Surrogate-model predictions

Q: What does ML-estimated HSE06 give for the nearest-neighbour configuration of C substituting for O and the Na_i defect in monoclinic HfO2?
A: The binding energy (positive if they attract) (C_O(+1) + Na_i(+1) → C_O–Na_i(+2)) is 0 eV.

Q: What does ML-HSE06 give for a complex of substitutional Zr on the Si site and one Be atom in place of a host Si atom at nearest-neighbour separation in α-quartz SiO2?
A: The complex binding energy for total charge -2 is 0.27 eV.

Q: What does ML-HSE06 give for Ag on Cd's site next to Al on Cd's site in sphalerite-type CdTe?
A: The fixed-charge binding energy (q = 0) is 0.34 eV.

Q: What does estimated HSE06 give for vanadium at an interstitial site complexed with a C dopant on an Al site in Al1 N1?
A: The association energy for C_Al⁻ + vanadiumᵢ⁰ ⇌ (C_Al-vanadiumᵢ)⁻ (energy cost of separating the pair) is 4.16 eV.

Task: estimate the ML-estimated HSE06 result for a complex of a vacant As site and a single K interstitial at nearest-neighbour separation in zinc-blende GaAs [F-43m] (remark: shallow levels aren't counted).
Answer: transition level above valence band (+2/0) 0.52 eV

Task: estimate the ML-estimated HSE06 result for the P_Hf-Ta_Hf pair in HfZrO4 [Pc] (an ordered alloy).
Answer: charge-neutral pair binding energy 1.02 eV

Q: What does estimated HSE06 give for C on O's site next to Y on Hf's site in hafnon, HfSiO4 (remark: shallow levels aren't counted)?
A: The transition level for +3/+2 relative to the VBM is 2.67 eV.

Task: estimate the surrogate HSE06 result for C on interstitial sites in the -2 charge state in rutile SnO2.
Answer: migration barrier 1.62 eV